{"compound": "HNb2", "space_group": "C222", "method": "ML-r2SCAN+rVV10", "K0 [GPa]": 191}